LuB2O4Br (P4/mmm), (0 0 1) slab, from the bulk band edges; ML-HSE06; ionization energy 8.36 eV
SnHgAg2TeO3 (P4_3); ML-r²SCANh; predicted energy band gap 0.38 eV
LuB2 (lutetium diboride) (Cmcm); ML-r2SCAN; intrinsic resistivity at 300 K 14.8 uOhm cm
AgPdSrSi2 (I-4m2); ML-r2SCAN; predicted energy band gap 0.00 eV
zinc oxide (0001)A covered by niobium pentoxide (001); ML-r²SCAN+rVV10 with HSE06 band edges; valence band lineup (Nb2O5 measured from ZnO) -0.50 eV
magnesium(0001) deposited on boron oxide (01−11) (trigonal boria structure); ML-r²SCAN+rVV10 (remark: this method failed a lab check); work of interfacial separation per unit area 0.20 J/m²
Zn2HgBeSe4 (I-42m), (2 1 1) slab, from the bulk band edges; ML-r²SCAN+rVV10; ionization energy 5.94 eV
PbHfO4 (I41/a), neutral O vacancy, O-rich; ML-r2SCAN; formation enthalpy 1.64 eV
AlAgTeSe (I2_12_12_1), Mg_Al; ML-HSE06 (remark: further charges may be stable); charge-state transition level (0/−1) referenced to the VBM 0.09 eV
Al4O3F9 (P1); ML-r2SCAN; m_h* 14.4 mₑ
YCaF5 (P2_1/c), at 300 K; ML-r²SCAN+U; κ_L (isotopically pure) 2.27 W/mK
RhO2F4 (P-1); ML-r²SCAN+rVV10; electron effective mass m* 6.5 mₑ